Machine-learning estimates for known or invented materials (not first-principles results):

Lu2Cu3GaO6 [P63/mcm] | ML-r2SCAN+U | hole mass 3.5 m_e
NdBiAl2O6 [P-1] | ML-r2SCAN+rVV10 | hole mass 1.94 m_e
AgZn2ReO6 [C2/m] | ML-r2SCAN meta-GGA | hole mass 2.54 m_e
Ba2H2Te [P-3m1] | ML-r2SCAN+rVV10 | hole mass 0.66 m_e
CoMnPO6 [C2/c] | ML-r2SCAN+U | hole mass 2.88 m_e
Cs2NdIO6 [Fm-3m] | ML-r2SCAN meta-GGA | hole mass 3.5 m_e
NaScIn9Mo4F24 [P312] | ML-r2SCAN+U | hole mass 3.23 m_e
LiAl2O2N [Pnnm] | ML-r2SCAN, averaged at 300 K, over all directions | mean hole mass 2.16 mₑ